CuCoS$_2$ [#166], at 300 K; ML-DFT-r2SCAN; lattice thermal conductivity κ$_{pure}$ of isotopically pure material 33 W/(m·K)